Properties predicted by machine learning for known or invented materials:

We ran ML-r2SCAN + SOC on Na₂Mg₃CeS₆ (space group C2/m) and found that its spin-splitting coefficient αCB is 0.0000 eV Å.